Task: estimate the ML-r2SCAN+rVV10 result for tetragonal BaTiO3(100) with an YH2(110) overlayer (remark: this method failed a lab check).
Answer: work of separation per unit area 2.22 J/m2

Q: What does ML-r2SCAN and r2SCAN+rVV10 give for Tl2Se5 [Cc]?
A: The low-frequency dielectric constant is 28.8.

Q: What does ML-r2SCAN+U give for a neutral O vacancy in AlCoZnO4 [P4_122] (O-rich growth conditions)?
A: The E_f is 4.91 eV.

Q: What does ML-DFT-r2SCAN give for InAlMoO6 [P42nm]?
A: The hole eff. mass is 1.87 m₀.

Q: What does an ML model of a learned potential give for glassy Ge30S41Te29?
A: The mass density (ρ) is 3.80 g/cm^3.

Q: What does ML-DFT-r2SCAN give for Fe3AuCu10Pd2Te2 [I4/mmm]?
A: The heat of formation is -0.01 eV atom⁻¹.

Q: What does an ML model of a dielectric-dependent hybrid+SOC give for β-Al0.25In0.5Ga1.25O3/β-Al0.75In0.25GaO3 on β-AlGaO3(010) (remark: this method failed a lab check)?
A: The valence band step from β-Al0.75In0.25GaO3 to β-Al0.25In0.5Ga1.25O3 is 0.16 eV.

Q: What does ML-DFT-r2SCAN give for the (0001) facet of HgMg6Si2 [P-3m1]?
A: The work function is 3.36 eV.